The following values are all machine-learning estimates of the named functional's results, rather than calculations or measurements. Some random noise has been added.

ML-predicted HSE06 puts the pairing energy (isolated neutral defects minus neutral pair, positive if bound) for bixbyite Y2O3 with Co occupying one Y site sitting right next to a vacancy left by a missing O atom at 1.6 eV.
ML-predicted r2SCAN predicts the work of adhesion (energy per area to part the interface into relaxed surfaces, leaving the impurity where the energy is lower) for a layer of In(101) on a substrate of VSi-ended A15-type V3Si(001) with 3.7 B atoms per square nanometre sandwiched between them (remark: not checked against measurements) to be 1.7 J/m2.
The value we adopt for the ML-predicted HSE06 interstitial detachment energy (cost of moving the added interstitial far from the cluster, all species neutral) of a vacant site bordered by two N in substitutional positions in Si with the Pt_i defect attached is 3.0 eV.
The short answer is that the ML-predicted r2SCAN+rVV10 work of separation after relaxation for Au(001) on TaN-ended ε-Fe2N-type Ta2N(10-11) with Ti at a dose of 2.1e14 cm^-2 where the two meet (remark: this method has passed no lab check, and failed one on pairs that react) is 2.9 J/m2.
If you need the solute segregation energy (energy with the dopant at its preferred interface site less that with it in the semiconductor) for one B atom in place of a host Si atom at the plane of contact between TaGe2 (CrSi2 type) and Si(001) (remark: an idealized interface), ML-predicted r2SCAN gives about -1.1 eV.
For the vacancy-dopant cluster Se2Ga2V in Si, we find the ML-predicted HSE06 overall cluster binding energy (all species neutral, positive when more stable than the fully separated parts) to be 7.63 eV.
Entry for the Sb-on-O substitution and the Zr-on-Sn substitution side by side in SnO (P4/nmm): ML-predicted HSE06 pair binding energy (neutral charge states, negative if unbound) = -0.1 eV.
